Machine-learning estimates, not calculations

[surrogate HSE] cuprite copper(I) oxide, interstitial Ge diffusion, 4+ charge state: migration barrier = 1.04 eV